Values estimated by a neural network for real and hypothetical materials:

We ran ML-r²SCAN on amorphous Al97H3 at 2.312 g/cm³ (remark: a learned potential made the glass) and found that its static k value is 15.8.
We ran ML-r²SCAN on Sn59Ni41 glass (mass density 2.170 g cm⁻³) (remark: a learned potential made the glass) and found that its static k value is 19.6.